A fitted model's guesses for real and hypothetical materials (not simulated directly):

Q: What does ML-r²SCAN give for barium lead oxide (Ba5PbO6) (C2/m)?
A: The density of states effective mass for electrons is 1.39 m_0.

Task: estimate the ML-r²SCAN result for nickel platinum sulfide (NiPt4S5) (P42/mmc).
Answer: density of states effective mass for electrons 1.63 m_0

Task: estimate the ML-r²SCAN result for Ag2Y2SeS3 (Cm).
Answer: density of states effective mass for electrons 0.49 m_0

Q: What does ML-r2SCAN+rVV10 give for francium beryllium sulfide (Fr2BeS2) (P21/c)?
A: The density of states effective mass for electrons is 0.34 m_0.